Neural-network predictions for materials that may not exist (not calculations)

cubic ordered Zn0.25Cd0.75Se (P-43m), missing zinc atom, in the growth environment that most promotes this defect by ML-r2SCAN+rVV10 with HSE06 band edges (remark: further charges may be stable) => midgap formation energy 1.6 eV
tetragonal Mg4ZnHgSe2S8 (I-42m), mercury antisite on the selenium site, in the growth environment that most promotes this defect by ML-r2SCAN with HSE06 band edges (remark: further charges may be stable) => midgap formation energy 1.3 eV
tetragonal CuInGeSe4 (I-4), substitutional nitrogen impurity at the selenium site, in the growth environment that most promotes this defect by ML-r2SCAN+rVV10 with HSE06 band edges (remark: further charges may be stable) => midgap formation energy 2.8 eV
C2O2F4 (Pbca), Fe on C's site by an ML model of the study of a defect (r2SCAN+rVV10, against HSE06's band edges) (remark: further charges may be stable) => ΔE_f of the defect at midgap under optimal growth conditions for its formation 2.1 eV
CdInSbTe (R3m), interstitial H, in the growth that favours it most by ML-r2SCAN+rVV10 with HSE06 band edges (remark: further charges may be stable) => midgap formation energy 1.5 eV
orthorhombic LaRhO3 (Pnma), interstitial hydrogen, in the growth environment that most promotes this defect by ML-r2SCAN with HSE06 band edges (remark: further charges may be stable) => midgap formation energy 1.3 eV
monoclinic Bi14Mo5O36 (C2), substitutional tin impurity at the bismuth site, in the growth environment that most promotes this defect by ML-r2SCAN with HSE06 band edges (remark: further charges may be stable) => midgap formation energy 1.2 eV
cubic KBaPdTaO6 (F-43m), tantalum antisite on the potassium site, in the growth environment that most promotes this defect by ML-r2SCAN with HSE06 band edges (remark: further charges may be stable) => midgap formation energy 2.5 eV